# ML estimates for real and hypothetical materials

formula, symmetry, functional, ionization energy [eV]
Ba3Si2Te4 (1 0 0) surface, C2/c, ML-DFT-r2SCAN, 4.20
Si2OS3 (1 0 0) surface, P21, ML-r²SCAN+rVV10, 6.83
CsCuPTe2Se (0 0 1) surface, P21/c, ML-DFT-r2SCAN, 3.96
Li4Mg3Si2N6 (0 1 0) surface, C2/m, ML-r²SCAN+rVV10, 3.82
AgHgTeI (01-18) surface, R3m, ML-DFT-r2SCAN, 5.50
La4Ti3O12 (0 1 1) surface, P21/c, ML-DFT-r2SCAN, 5.89
HgTl2F8 (1 0 0) surface, C2/m, ML-DFT-r2SCAN, 9.10
Lu4Sc2MoO12 (0 0 1) surface, P1, ML-DFT-r2SCAN, 5.77